Estimated by a model fitted to DFT

Calculations on cubic YbIn (110) on hexagonal La (0001) with ML-estimated r²SCAN+rVV10 yield a work of separation of 1.78 J/m^2.
Calculations on cubic Cu3Au (100) on orthorhombic HfSi2 (010) with ML-estimated r²SCAN+rVV10 yield a work of separation of 4.34 J/m^2.
With ML-estimated r²SCAN+rVV10, we obtain for hexagonal NbAu2 (10-10) on tetragonal Ba2ZnN2 (110) (remark: this method failed a lab check: work of separation) a work of separation of 2.8 J/m^2.
With ML-estimated r²SCAN+rVV10, we obtain for In (101)/Y-terminated YB2 (11−21) (remark: this method has passed no lab check, and failed one on pairs that react) a work of separation of 1.82 J/m^2.
Calculations on Cmcm ScSi(001) on P42/mmc PtS(110) with ML-estimated r²SCAN+rVV10 (remark: this method failed a lab check: work of separation) yield a work of separation of 3.24 J/m^2.
Calculations on cubic LiZn (100) on cubic C (111) with ML-estimated r²SCAN+rVV10 (remark: this method failed a lab check: work of separation) yield a work of separation of 3.38 J/m^2.
With ML-estimated r²SCAN+rVV10, we obtain for cubic GdSb (100) on tetragonal Ba2CaWO6 (110) (remark: this method failed a lab check: work of separation) a work of separation of 1.36 J/m^2.
With ML-estimated r²SCAN+rVV10, we obtain for hexagonal LaSeF (0001) on tetragonal CdAs2 (100) a work of separation of 0.47 J/m^2.
Calculations on tetragonal IrO2 (100) on cubic InTe (100) with ML-estimated r²SCAN+rVV10 yield a work of separation of 1.65 J/m^2.
With ML-estimated r²SCAN+rVV10, we obtain for hexagonal Zr (10-10) on TiO2 (101) (P4_2/mnm) (remark: this method failed a lab check: work of separation) a work of separation of 3.33 J/m^2.
Calculations on hexagonal Tl (0001) on cubic AlP (110) with ML-estimated r²SCAN+rVV10 (remark: this method failed a lab check: work of separation) yield a work of separation of 0.52 J/m^2.
Calculations on cubic Ti2C (100) on rhombohedral Ni3Se2 (01-12) with ML-estimated r²SCAN+rVV10 yield a work of separation of 2.48 J/m^2.
Calculations on cubic Ge (110) on orthorhombic BaCu4S3 (011) with ML-estimated r²SCAN+rVV10 yield a work of separation of 1.13 J/m^2.
With ML-estimated r²SCAN+rVV10, we obtain for hexagonal RhTe (10-10) on orthorhombic Ru5Si3 (110) a work of separation of 2.62 J/m^2.
With ML-estimated r²SCAN+rVV10, we obtain for Ag(001) on YB2(10−11) (aluminium diboride structure) (remark: this method has passed no lab check, and failed one on pairs that react) a work of separation of 2.03 J/m^2.
With ML-estimated r²SCAN+rVV10, we obtain for trigonal NiTe2 (0001) on cubic YRh2 (111) a work of separation of 2.4 J/m^2.